Properties predicted by machine learning for known or invented materials (not calculations)

crystal & symmetry & system & theory & remark & transition level above valence band (+1/0) [eV] \\
\hline
BeIn2SnP4 & No. 121 & tin antisite on the indium site & ML-HSE06 & further charges may be stable & 1.63 \\
MgHg2S3 & Imm2 & Cr on Mg's site & ML-HSE06 & further charges may be stable & 0.95 \\
LiInPaCl6 & No. 163 & vacancy on the chlorine sublattice & ML-DD-RSH-CAM & further charges may be stable & 2.98 \\
Zr2Pt2GaSb & No. 122 & substitutional nitrogen on the antimony site & ML-r2SCAN with HSE06 band edges & further charges may be stable & 0.26 \\
Mg2As2O7 & P21/c & interstitial Mg & ML-r2SCAN with HSE06 band edges & further charges may be stable & 3.66 \\
GeS2 & I41/acd & N on S's site & ML-r2SCAN+rVV10 with HSE06 band edges & further charges may be stable & 0.60 \\
CaZrN2 & No. 129 & substitutional europium on the calcium site & ML-r2SCAN with HSE06 band edges & further charges may be stable & 1.32 \\
ZnMo2O7 & No. 4 & substitutional chlorine on the oxygen site & ML-r2SCAN with HSE06 band edges & further charges may be stable & 3.36 \\